Estimated by a model fitted to DFT

Cmc21 Si2N2O(110) on I-42d CuBS2(101) was studied in ML-r²SCAN+rVV10, where its work of separation (WoS) equals 1.18 J/m2. Within ML-r²SCAN+rVV10, LaAsTe(001) covered by Ag₂F(10-10) (remark: this method failed a lab check: work of separation) is found to have a work of separation (WoS) of 1.75 J/m2. I41/a HfGeO4(001) on R-3c Ga2O3(10-11) was studied in ML-r²SCAN+rVV10, where its work of separation (WoS) equals 1.93 J/m2. Within ML-r²SCAN+rVV10, Ba₂ZnO₃(001) covered by ZnAl₂O₄(100) is found to have a work of separation (WoS) of 2.41 J/m2. Within ML-r²SCAN+rVV10, Ru(10-11) covered by Au(100) is found to have a work of separation (WoS) of 3.41 J/m2. Within ML-r²SCAN+rVV10, SnNb₂O₆(100) covered by MoN(11-20) (remark: this method failed a lab check: work of separation) is found to have a work of separation (WoS) of 1.64 J/m2. Within ML-r²SCAN+rVV10, NiSb(10-11) covered by PdSb₂(110) is found to have a work of separation (WoS) of 2.13 J/m2. Within ML-r²SCAN+rVV10, TiN(001)/Mo₂C(110) (ζ-Fe2N structure) (remark: this method has passed no lab check, and failed one on pairs that react) is found to have an interfacial cleavage energy of 2.98 J/m2. Within ML-r²SCAN+rVV10, P21/m TiS3(001) on I4/mmm Ba2ZnN2(001) is found to have a work of separation (WoS) of 0.77 J/m2. Within ML-r²SCAN+rVV10, MgMoO₄(110) covered by NbAs₂(20-1) (remark: this method failed a lab check: work of separation) is found to have a work of separation (WoS) of 0.41 J/m2. GaF₃(0001) covered by Tm(0001) was studied in ML-r²SCAN+rVV10 (remark: this method failed a lab check: work of separation), where its work of separation (WoS) equals 3.71 J/m2. Rh(111)/Zr-terminated Zr₂SnC(0001) (211 MAX structure) was studied in ML-r²SCAN+rVV10 (remark: this method has passed no lab check, and failed one on pairs that react), where its interfacial cleavage energy equals 5.44 J/m2. GaSb(111)A covered by Al₄C₃(0001) was studied in ML-r²SCAN+rVV10, where its work of separation (WoS) equals 0.5 J/m2. Mo₂GaC(0001) covered by Zr₃O(10-11) was studied in ML-r²SCAN+rVV10, where its work of separation (WoS) equals 3.68 J/m2. Within ML-r²SCAN+rVV10, P63/mmc Sr(0001) on P63mc CuI(0001)B (remark: this method failed a lab check: work of separation) is found to have a work of separation (WoS) of 1.13 J/m2. Tc(10-11) covered by Nb₃Au(100) was studied in ML-r²SCAN+rVV10, where its work of separation (WoS) equals 4.96 J/m2.